- Pt5 Ru4 Sn1 [P4/mmm, #123]: ML-r2SCAN meta-GGA modulus of hydrostatic compression 263 GPa
- Mg12 Sr1 [I4/mmm, #139]: ML-r2SCAN meta-GGA modulus of hydrostatic compression 36 GPa
- MgMn2 [Cmcm]: ML-r2SCAN meta-GGA modulus of hydrostatic compression 51 GPa
- La2 Sr1 Y1 [P4/mmm, #123]: ML-r2SCAN meta-GGA modulus of hydrostatic compression 22 GPa